At the ML-r2SCAN level, neutral Va<sub>Mn</sub> in intermetallic Mn<sub>2</sub>Al<sub>8</sub>Zn<sub>3</sub>Ni<sub>3</sub> (P4/mmm, no. 123) (in the manganese-rich limit) shows a formation energy of 0.59 eV.
At the ML-r2SCAN level, neutral Va<sub>In</sub> in intermetallic IrMgIn (Pmmm, no. 47) (in the indium-rich limit) shows a formation energy of 2.31 eV.
According to ML-r²SCAN+rVV10, neutral Va<sub>Sr</sub> in Sr<sub>5</sub>Hg<sub>5</sub>Se<sub>4</sub>S<sub>6</sub> (Pc, no. 7) (in the strontium-rich limit) has a formation energy of 6.75 eV.
At the ML-r2SCAN level, neutral Va<sub>Fe</sub> in iron titanium nitride (FeTiN<sub>2</sub>) (R3m, no. 160) (in the iron-rich limit) shows a formation energy of 0.62 eV.
According to ML-r2SCAN, neutral Va<sub>O</sub> in magnesium lutetium oxide (MgLu<sub>2</sub>O<sub>4</sub>) (Fd-3m, no. 227) (in the oxygen-rich limit) has a formation energy of 7.11 eV.
At the ML-r²SCAN+rVV10 level, a neutral Mg vacancy in Mg8Hg3SnS12 (P1) (Mg-rich) shows a formation energy of 3.63 eV.
According to ML-r2SCAN, a neutral Ti vacancy in Ti3C2N (Immm) (Ti-rich) has a formation energy of 6.47 eV.
According to ML-r2SCAN, neutral Va<sub>O</sub> in LaSbO<sub>4</sub> (P2<sub>1</sub>/c, no. 14) (in the oxygen-rich limit) has a formation energy of 3.17 eV.